Estimates from a network trained on simulations for known or invented materials:

Q: What does ML-HSE give for Li2SeCl6 (R-3, no. 148)?
A: The estimated band gap is 3.84 eV.

Q: What does an ML model of the study of a defect (r²SCAN, against HSE06's band edges, with one trapped carrier's self-interaction removed) give for a Ta-for-W substitution in W2CuDyO8 (P2/c, no. 13) (remark: further charges may be stable)?
A: The defect formation energy E_f (EF at midgap, most favorable chemical potentials) is -0.10 eV.

Q: What does ML-r²SCAN give for amorphous 57.1SiO2–21.8Al2O3–14.3Y2O3–6.8CaO (mol%) (remark: a learned potential made the glass)?
A: The total dielectric constant (electronic + ionic) is 8.3.

Q: What does ML-r²SCAN+rVV10 give for CdScLiTeO6 (R3, no. 146)?
A: The shear modulus G is 66 GPa.

Task: estimate the ML-r²SCAN with HSE06 band edges result for Sc vacancy in AlSc3N4 (P-43m) (remark: further charges may be stable).
Answer: ε(+1/0) − Ev 1.33 eV

Task: estimate the ML-HSE result for Hg3CdMg2Te6 (P4_2/mnm, no. 136).
Answer: estimated band gap 1.23 eV

Q: What does ML-r²SCAN+rVV10 with HSE06 band edges give for Rh(111) on rhombohedral perovskite-structured LaAlO3(11−20)?
A: The n-type Schottky barrier is 2.03 eV.

Q: What does ML-r²SCAN+rVV10 give for AlBa3O(111) (Pm-3m, no. 221)?
A: The surface energy γ is 0.65 J/m2.

Q: What does ML-HSE give for Mo2Mg4O9 (P-3c1, no. 165)?
A: The ε∞ is 4.39.

Task: estimate the ML-r²SCAN result for the (001) surface of HfCo2Au2 (I4/mmm).
Answer: vacuum work function 4.58 eV

Task: estimate the ML-r²SCAN result for ZnYbSi (Imm2, no. 44).
Answer: plasma frequency ωp 2.49 eV

Q: What does ML-r²SCAN give for the C–Sn antisite pair in Mn2CSn (P6_3/mmc, no. 194) (charge: 0)?
A: The total energy change on exchanging the positions of two nearby atoms is 4.24 eV.

Q: What does ML-GGA-PBEsol give for L10-ordered AuFe?
A: The ρ(300 K) is 5.9 μΩ cm.

Q: What does ML-r²SCAN+rVV10 with HSE06 band edges give for the tetragonal SnO(001)/monoclinic ScTaO4(010) interface?
A: The hole barrier from the film into the substrate is 3.41 eV.

Q: What does ML-r²SCAN+rVV10 give for Cs9Li6Pu3Mn2Cl31 (P-1)?
A: The incompressibility is 18.9 GPa.

Task: estimate the ML-HSE06 + SOC result for In0.3125Ga0.6875As/In0.5Al0.5As0.5P0.5 on InP(110) (remark: this method failed a lab check).
Answer: hole barrier from the first layer into the second layer 0.45 eV